Sr3PdGe3 (space group C2/m) | ML-r²SCAN | E_f: -0.7 eV atom⁻¹
Sr2LaTaO6 (space group P-1, No. 2) | ML-r²SCAN | shear modulus: 55 GPa
IrAlGe2 (space group Fddd, No. 70) | ML-r²SCAN | shear modulus: 66 GPa
CuHg2InS4 (space group Pmn21, No. 31), H interstitial defect | ML-HSE (remark: further charges may be stable) | trap level Et − Ev (0/+1): 0.7 eV
LiMnZnAs2(001) surface (space group P42/mmc, No. 131) | ML-r²SCAN | workfunction: 4.3 eV
SrAl2C7O18 (space group P1, No. 1) | ML-r²SCAN | static dielectric constant ε0: 5.6
Ag2SiF6 (space group P321) | ML-r²SCAN (remark: without LO-TO splitting) | highest Γ-point phonon frequency: 733 cm-1
Fm-3m MgO(100) on Pmc21 AlInN2(100) [wurtzite (11-20)] | ML-r2SCAN+rVV10 (remark: this method failed a lab check) | work of separation W_sep: 1.5 J/m^2
BaPr2ZnTi2O9 (space group P21/c, No. 14) | ML-HSE | static dielectric constant ε0: 45
ordered ScAu2In0.5Ga0.5 (space group R-3m, No. 166) | ML-r²SCAN | bulk modulus B: 114 GPa
BiSbSe3 (space group P21/c) | ML-r²SCAN | bulk modulus B: 15 GPa
NaCaBiWO6 (space group R3, No. 146) | ML-r2SCAN and PBEsol+U | high-frequency relative permittivity: 4.9
La15In16Ge8 (space group P4/mmm), (104) surface | ML-r²SCAN | surface energy γ: 0.9 J/m^2
CdS (space group Fm-3m), Sm on Cd's site | ML-HSE (remark: further charges may be stable; 4f levels left out) | trap level Et − Ev (0/+1): 1.2 eV
Si7Se12S2 (space group I-4, No. 82), Si interstitial migration, ion charge: 2, path: the easiest | ML-r2SCAN on a learned potential's paths | migration energy ΔEm: 1.0 eV
AuLaF6 (space group P-1, No. 2) | ML-HSE | high-frequency relative permittivity: 2.6